# Surrogate-model predictions for real and hypothetical materials

ML-DFT (r2SCAN) predicts that Y₄Ga₁₈B₃Pd₃₀C₃ in P3̄1m has a predicted band gap of 0.00 eV.
an ML model of the study of adsorption in HSE06+D4 (starting from r2SCAN+rVV10's structures) gives the (111) surface of MoFeP in P4/nmm an adsorption energy of S by HSE06+D4 of -2.49 eV.
ML-DFT (r2SCAN) gives the (001) surface of Y3Mg2ScInPt9 in I-4m2 a surface energy of 1.42 J/m².
ML-r2SCAN+D4 gives HfZrSi in P6̄2m a shear modulus of 89 GPa.
ML-r2SCAN, quasi-harmonic to first order predicts that SrZn(SO₃)₂ in P1 has a mean linear thermal expansion at 300 K by r2SCAN of 13.9 10⁻⁶/K.
ML-DFT (r2SCAN) predicts that Co₅Ni₄Ir in P1 has an energy of formation of 0.02 eV per atom.
ML-r2SCAN+rVV10 predicts that a film of In (110) [I4/mmm] on Y₃Ge₅ (010) [Fdd2] (remark: this method failed a lab check) has a work of separation of 1.30 J/m².
an ML model of a dielectric-dependent hybrid + spin-orbit coupling predicts that the Sr₀.₅Ca₀.₅SnO₃–SrHfO₃ heterointerface, pseudomorphic on GdScO₃(001) (remark: this method failed a lab check) has a hole barrier from the first layer into the second of -0.28 eV.
ML-r2SCAN+rVV10 with HSE06 band edges predicts that the AgMg (110)/α-cristobalite-structured SiO₂ (111) interface has an electron barrier of 3.45 eV.
ML-r2SCAN+D3 predicts that amorphous As21Si20S59 (remark: a learned potential made the glass) has a predicted gap without tail states of 2.51 eV.
ML-DFT (r2SCAN) predicts that MnZnFe₅Rh₅ in Cmmm has a shear modulus of 91 GPa.
ML-r2SCAN+rVV10 predicts that CsRbGa₂O₄ in Pbca (temperature: 300) has a mean lattice thermal conductivity with one isotope of each element at 300 K by the Boltzmann equation in r2SCAN of 1.08 W/(m K).
ML-DFT (r2SCAN) gives the (3 0 1) surface plane of KPaUO₆ in Imma (from the bulk band edges) an ionization potential of 6.00 eV.
ML-r2SCAN+rVV10 gives amorphous Mg58Ge35Y7 oxynitride with 6% N (remark: a learned potential made the glass) a formation energy of -2.44 eV/atom.
an ML model of a dielectric-dependent hybrid + spin-orbit coupling gives the AgTa₀.₂₅Nb₀.₇₅O₃–KTaO₃ heterointerface, pseudomorphic on PbTiO₃(001) (remark: this method failed a lab check) an electron barrier from the first layer into the second of 0.50 eV.
ML-hybrid DFT (HSE06) predicts that the (101̄4) surface plane of La₂MgMoO₆ in R3̄ (from the bulk band edges) has an ionization potential of 4.79 eV.
ML-DFT-PBEsol predicts that the (01-18) surface of ScTiN2 in R-3m has a work function of 2.62 eV.
ML-r2SCAN+U gives TmAlFeO₄ in P4₁22 a hole mass of 20.0 m_e.
ML-r2SCAN+rVV10 gives amorphous tin aluminum indium oxide (Al/(Sn+Al+In) = 0.23, In/(Sn+Al+In) = 0.23) (remark: a learned potential made the glass) a formation energy of -2.06 eV/atom.
ML-hybrid DFT (HSE06) predicts that Zr on the B site (ZrB) in zinc metaborate in Fd3̄m (remark: further charges may be stable) has a transition level above valence band (+1/0) of 5.50 eV.
ML-DFT-PBEsol gives Li₈PtO₆ in R3̄ a shear modulus of 62 GPa.
ML-r2SCAN with HSE06's shift predicts that amorphous silicon titanium calcium boron oxide (Ti/(Si+Ti+Ca+B) = 0.28, Ca/(Si+Ti+Ca+B) = 0.23, B/(Si+Ti+Ca+B) = 0.13) (remark: a learned potential made the glass; this method failed a lab check) has a predicted Tauc gap of 4.54 eV.
ML-r2SCAN+rVV10 with HSE06 band edges predicts that WS₂ (0001) [P6₃/mmc] with a Ba₂MgWO₆ (111) [Fm3̄m] overlayer has a valence offset (film less substrate) of 0.20 eV.
ML-DFT (r2SCAN) predicts that Ag₄TaRu₅ in P4/mmm has a plasma frequency of 4.98 eV.